1. Ca2PtSnO6 (P21/c), substitutional Fe on the O site, at the defect's most favorable μ limit: ML-r2SCAN with HSE06 band edges (remark: further charges may be stable) formation energy with Fermi level at valence band top (charge +2) 2.5 eV
2. HoSbSe (P213), vacancy on the Sb sublattice, at the defect's most favorable μ limit: ML-r2SCAN with HSE06 band edges (remark: further charges may be stable) formation energy with Fermi level at valence band top (charge +2) 1.5 eV
3. Cu2PdSiTe4 (I-42m), vacancy on the Si sublattice, at the defect's most favorable μ limit: ML-r2SCAN+rVV10 with HSE06 band edges (remark: further charges may be stable) formation energy with Fermi level at valence band top (charge +2) 1.8 eV
4. Ag2CdSiTe2S2 (C2), vacancy on the Si sublattice, at the defect's most favorable μ limit: ML-r2SCAN with HSE06 band edges (remark: further charges may be stable) formation energy with Fermi level at valence band top (charge +2) 1.2 eV
5. CdP2 (I4122), substitutional As on the P site, at the defect's most favorable μ limit: ML-r2SCAN with HSE06 band edges (remark: further charges may be stable) formation energy with Fermi level at valence band top (charge +2) 1.0 eV
6. Sr2GeO4 (P21/c), substitutional N on the O site, at the defect's most favorable μ limit: ML-r2SCAN with HSE06 band edges (remark: further charges may be stable) formation energy with Fermi level at valence band top (charge +2) -1.1 eV
7. Ba3MgNb2O9 (P-3m1), substitutional N on the O site, at the defect's most favorable μ limit: ML-r2SCAN with HSE06 band edges (remark: further charges may be stable) formation energy with Fermi level at valence band top (charge +2) -1.0 eV
8. Hf2TeSe6 (C2/m), Hf vacancy, in the growth that favours it most: ML-r2SCAN+rVV10 with HSE06 band edges (remark: further charges may be stable) formation energy with Fermi level at valence band top (charge +2) 1.4 eV
9. Hf3GeTe8 (I-42m), substitutional Rh on the Ge site, at the defect's most favorable μ limit: ML-r2SCAN with HSE06 band edges (remark: further charges may be stable) formation energy with Fermi level at valence band top (charge +2) 1.4 eV
10. CaPr2Te4 (C2/c), Te vacancy, in the growth that favours it most: ML-r2SCAN with HSE06 band edges (remark: further charges may be stable) formation energy with Fermi level at valence band top (charge +2) -0.6 eV
11. Ba5Gd8Zn4O21 (I4/m), vacancy on the Ba sublattice, at the defect's most favorable μ limit: ML-r2SCAN with HSE06 band edges (remark: further charges may be stable) formation energy with Fermi level at valence band top (charge +2) 3.3 eV
12. Sr3In2P4 (Pnnm), substitutional vanadium on the In site, at the defect's most favorable μ limit: ML-r2SCAN+rVV10 with HSE06 band edges (remark: further charges may be stable) formation energy with Fermi level at valence band top (charge +2) 0.4 eV
13. cubic ZrOS, substitutional As on the S site, at the defect's most favorable μ limit: ML-r2SCAN with HSE06 band edges (remark: further charges may be stable) formation energy with Fermi level at valence band top (charge +2) -0.3 eV
14. MnZnTe2 (Cm), vacancy on the Mn sublattice, at the defect's most favorable μ limit: ML-r2SCAN+rVV10 with HSE06 band edges (remark: further charges may be stable) formation energy with Fermi level at valence band top (charge +2) 1.4 eV
15. LiSi2N3 (Cmc21), substitutional Eu on the Li site, at the defect's most favorable μ limit: ML-r2SCAN with HSE06 band edges (remark: further charges may be stable) formation energy with Fermi level at valence band top (charge +2) -2.2 eV
16. SrSe (Fm-3m), N on Se's site, in the growth that favours it most: ML-r2SCAN+rVV10 with HSE06 band edges (remark: further charges may be stable) formation energy with Fermi level at valence band top (charge +2) 0.9 eV
17. WMoS4 (Amm2), substitutional Ni on the W site, at the defect's most favorable μ limit: ML-r2SCAN+rVV10 with HSE06 band edges (remark: further charges may be stable) formation energy with Fermi level at valence band top (charge +2) 3.4 eV
18. SrGa2Ge2O8 (P21/c), N on O's site, in the growth that favours it most: ML-r2SCAN with HSE06 band edges (remark: further charges may be stable) formation energy with Fermi level at valence band top (charge +2) 0.3 eV
19. Bi2S3 (Pnma), substitutional N on the S site, at the defect's most favorable μ limit: ML-r2SCAN+rVV10 with HSE06 band edges (remark: further charges may be stable) formation energy with Fermi level at valence band top (charge +2) 1.3 eV
20. Sr2TeF2 (I4/mmm), substitutional N on the Te site, at the defect's most favorable μ limit: ML-r2SCAN with HSE06 band edges (remark: further charges may be stable) formation energy with Fermi level at valence band top (charge +2) 0.7 eV
21. Al2SiSe (I-42d), interstitial Si, in the growth that favours it most: ML-r2SCAN with HSE06 band edges (remark: further charges may be stable) formation energy with Fermi level at valence band top (charge +2) 1.1 eV
22. Mg5SeS4 (I4/mmm), Mn on Mg's site, in the growth that favours it most: ML-r2SCAN with HSE06 band edges (remark: further charges may be stable) formation energy with Fermi level at valence band top (charge +2) -1.2 eV
23. Ag2CdSiTe4 (Pmn21), Te on Cd's site, in the growth that favours it most: ML-r2SCAN+rVV10 with HSE06 band edges (remark: further charges may be stable) formation energy with Fermi level at valence band top (charge +2) 1.3 eV
24. ScSiSe3 (P-31m), vacancy on the Se sublattice, at the defect's most favorable μ limit: ML-r2SCAN+rVV10 with HSE06 band edges (remark: further charges may be stable) formation energy with Fermi level at valence band top (charge +2) 0.7 eV
25. K4PtP2S8 (P-1), K vacancy, in the growth that favours it most: ML-r2SCAN+rVV10 with HSE06 band edges (remark: further charges may be stable) formation energy with Fermi level at valence band top (charge +2) 1.1 eV
26. CaGeO3 (P1), Ge antisite on the Ca site, at the defect's most favorable μ limit: ML-r2SCAN with HSE06 band edges (remark: further charges may be stable) formation energy with Fermi level at valence band top (charge +2) -3.6 eV
27. KAsF6 (R-3m), substitutional O on the F site, at the defect's most favorable μ limit: ML-r2SCAN with HSE06 band edges (remark: further charges may be stable) formation energy with Fermi level at valence band top (charge +2) 0.0 eV
28. Sr2InNbO6 (P21/c), N on O's site, in the growth that favours it most: ML-r2SCAN with HSE06 band edges (remark: further charges may be stable) formation energy with Fermi level at valence band top (charge +2) -0.7 eV
29. Sr4CaO5 (I4/m), N on O's site, in the growth that favours it most: ML-r2SCAN with HSE06 band edges (remark: further charges may be stable) formation energy with Fermi level at valence band top (charge +2) -0.9 eV
30. CoSbS3 (Pnma), substitutional P on the S site, at the defect's most favorable μ limit: ML-r2SCAN+rVV10 with HSE06 band edges (remark: further charges may be stable) formation energy with Fermi level at valence band top (charge +2) 1.2 eV
31. Ga24HfSi5O48 (P2/m), O self-interstitial, at the defect's most favorable μ limit: ML-r2SCAN with HSE06 band edges (remark: further charges may be stable) formation energy with Fermi level at valence band top (charge +2) 1.3 eV
32. MgHfN2 (I41/amd), substitutional Li on the Mg site, at the defect's most favorable μ limit: ML-r2SCAN with HSE06 band edges (remark: further charges may be stable) formation energy with Fermi level at valence band top (charge +2) 2.1 eV